Surrogate-model predictions

Task: estimate the surrogate HSE06 result for H(i)–K(Hf) in ferroelectric orthorhombic HfO2.
Answer: binding energy of the complex for (K(Hf)–H(i))[+2] from K(Hf)[+1] + H(i)[+1] (energy cost of separating the pair) 0.27 eV

Q: What does ML-estimated HSE06 give for Ni(i)–Co(i) in Si?
A: The binding energy of the complex for (Co(i)–Ni(i))[0] from Co(i)[0] + Ni(i)[0] (energy cost of separating the pair) is 0.18 eV.

Q: What does surrogate HSE06 give for Na(Zr)–Mg(Hf) in ordered Hf0.5Zr0.5O2 [Pc] (an ordered alloy)?
A: The binding energy of the complex for neutral defects (energy cost of separating the pair) is 1.47 eV.

Q: What does estimated HSE06 give for Te(N)–Na(Ga) in GaN?
A: The binding energy of the complex for (Na(Ga)–Te(N))[+3] from Na(Ga)[+1] + Te(N)[+2] (energy cost of separating the pair) is 3.32 eV.

Task: estimate the estimated HSE06 result for Cu(i)–Al(Zr) in monoclinic ZrO2.
Answer: binding energy of the complex for (Al(Zr)–Cu(i))[+1] from Al(Zr)[-1] + Cu(i)[+2] (energy cost of separating the pair) 1.39 eV

Q: What does surrogate HSE06 give for Be on Ga's site next to Sn on Zn's site in InGaZnO4 [P2/m] (an ordered alloy)?
A: The binding energy of the complex for E_F at the VBM (energy cost of separating the pair) is -0.04 eV.

Q: What does ML-predicted HSE06 give for Al on N's site next to Sc on Al's site in wurtzite AlN [P63mc]?
A: The binding energy of the complex for (Al(N)–Sc(Al))[+5] from Al(N)[+5] + Sc(Al)[0] (energy cost of separating the pair) is 0.86 eV.

Task: estimate the ML-estimated HSE06 result for B on C's site next to Mg on Si's site in 4H-SiC [P63mc].
Answer: binding energy of the complex for E_F at the CBM (energy cost of separating the pair) -1.76 eV